Machine-learning estimates (not calculations).

compound, symmetry, case, method, remark, result
Ni₃Mg₄, "R3̄m, #166", -, ML-r²SCAN, -, unscreened plasma frequency ωp from the r²SCAN functional 5.0 eV
Ti2Co3Ge2, R3m, -, ML-r²SCAN, -, ωp 1.7 eV
MnHf₄P₃, "P6₃/mmc, #194", -, ML-r²SCAN, -, intrinsic resistivity at 300 K 65 μΩ·cm
Ti₅MgAu₆ (123), "Immm, #71", -, ML-r2SCAN+rVV10, -, E_vac − EF 4.3 eV
Co7Ni7Pt3Se3, Cmmm, (131) surface, ML-r2SCAN+rVV10, -, E_vac − EF 4.7 eV
CaLaRh₆, "Imma, #74", -, ML-r²SCAN, -, shear modulus μ 55 GPa
Ti₄Ge(PO₄)₆ (022̄1), "R3, #146", from the bulk band edges, ML-HSE06, -, ionization energy 8.9 eV
BaLuGe4N7, P63mc, -, ML-HSE06, -, estimated bandgap 3.1 eV
Nb₆PdBi₂, "P6̄2m, #189", -, ML-r²SCAN, -, estimated bandgap 0.0 eV
Cmcm ZrSi2(021) on Ia-3 Mg3P2(110), -, -, ML-r2SCAN+rVV10 with HSE06 band edges, this method failed a lab check, electron injection barrier 0.3 eV
Mg₂GeO₄, "Imma, #74", "Ge monovacancy, growth conditions giving the lowest defect formation energy", ML-r2SCAN with HSE06 band edges, further charges may be stable, formation energy for EF in the middle of the band gap 6.6 eV
Ba2MnP2, Ibam, P vacancy, ML-HSE06, further charges may be stable, (+1/0) donor level above the valence band 1.3 eV